| Formula | Symmetry | System | Functional | Lattice contribution to the thermal diffusivity [mm²/s] |
|---|---|---|---|---|
| AlPaO4 | P-1 | at 300 K | ML-DFT (r2SCAN) | 2.60 |
| Bi4CaC3O15 | No. 150 | at 300 K | ML-DFT (r2SCAN) | 0.44 |
| ThCaO3 | No. 148 | at 300 K | ML-DFT (r2SCAN) | 3.00 |
| TaSnAlO6 | No. 150 | at 300 K | ML-DFT (r2SCAN) | 3.85 |
| WZrSc2O8 | No. 82 | at 300 K | ML-DFT (r2SCAN) | 1.13 |
| Ga2SrCa2As4 | No. 173 | at 300 K | ML-r2SCAN+rVV10 | 1.15 |
| Co2RhGeO4 | No. 8 | at 300 K | ML-r2SCAN+U | 2.92 |
| SrScRhO6 | Pm | at 300 K | ML-DFT (r2SCAN) | 1.33 |
| Ga2Be2SSe3 | No. 5 | at 300 K | ML-DFT (r2SCAN) | 10.2 |
| Rb2Te3O7 | No. 2 | at 300 K | ML-DFT (r2SCAN) | 0.42 |
| Rb2Zn2SiMoO8 | No. 63 | at 300 K | ML-DFT (r2SCAN) | 0.52 |
| Ca2HfZrS6 | P21/c | at 300 K | ML-DFT (r2SCAN) | 1.39 |
| SnMgTe2 | No. 156 | at 300 K | ML-r2SCAN+rVV10 | 1.97 |
| ZrAs2O7 | No. 2 | at 300 K | ML-DFT (r2SCAN) | 1.44 |
| Sn2TiBa3O9 | No. 164 | at 300 K | ML-DFT (r2SCAN) | 2.81 |
| GaF4 | Fdd2 | at 300 K | ML-DFT (r2SCAN) | 0.81 |
| Bi2TmO4Cl | No. 123 | at 300 K | ML-DFT (r2SCAN) | 3.07 |
| Sn3CaO4 | No. 190 | at 300 K | ML-DFT (r2SCAN) | 2.07 |
| AlBa3P3 | No. 64 | at 300 K | ML-r2SCAN+rVV10 | 1.14 |
| Ca2SSe | No. 122 | at 300 K | ML-r2SCAN+rVV10 | 4.5 |
| Na3NiSiO7P | No. 11 | at 300 K | ML-r2SCAN+U | 0.83 |
| TlLaO3 | No. 12 | at 300 K | ML-DFT (r2SCAN) | 1.88 |
| MgCdSrSi2O7 | No. 4 | at 300 K | ML-DFT (r2SCAN) | 0.76 |
| Ga2In3AlAs2N4 | No. 9 | at 300 K | ML-DFT (r2SCAN) | 11.8 |